Estimates for ideal, clean interfaces

When rhombohedral Y2C(0001) grown on SiC(110) (F-43m) is calculated with ML-r²SCAN+rVV10 (remark: this method failed a lab check: work of separation), the work of separation W_sep is 3.36 J/m^2.

We ran ML-r²SCAN+rVV10 on cubic RuAl(111) grown on rhombohedral SrSn2As2(0001) and found that its work of separation W_sep is 3.43 J/m^2.

When bcc Ta(100) grown on cubic TmAu(100) is calculated with ML-r²SCAN+rVV10, the work of separation W_sep is 3.46 J/m^2.

When cubic LaPb3(110) grown on 1T-PdTe2(0001) is calculated with ML-r²SCAN+rVV10, the work of separation W_sep is 1.27 J/m^2.